Neural-network predictions for possibly hypothetical materials (not first-principles results)

Pd₄Be₄Ge₁₉ in R3c, No. 161 by ML-r2SCAN => energy of formation 0.0 eV per atom
Ba₂ZrS₄(001) [I4/mmm] grown on Ge(110) [Fd3̄m], lattice match 2 by ML-r²SCAN+rVV10 with HSE06 band edges => valence offset (film less substrate) -2.0 eV
bilayer HfTeS4 by ML-r²SCAN+rVV10 (remark: this method failed a lab check) => work of separation 0.26 J/m²
Cd solute in Pt at 450 K by ML-r2SCAN => free energy of segregation to grain boundaries -0.2 eV
LiZnPS₄ in I4̄, No. 82 by ML-r²SCAN+rVV10 => bulk modulus 35 GPa
Sn(100) on BaO-ended BaTiO3(001) (cubic perovskite structure) by ML-r²SCAN+rVV10 (remark: this method failed a lab check) => work of separation 0.5 J/m²
ordered Hf₀.₅Zr₀.₅O₂ in P4/nbm, No. 125 by ML-r2SCAN => electronic permittivity 5.0
SbBi₃Yb₄O₁₂ in Pm, No. 6, (015) facet by ML-r²SCAN+U => ionization potential 5.1 eV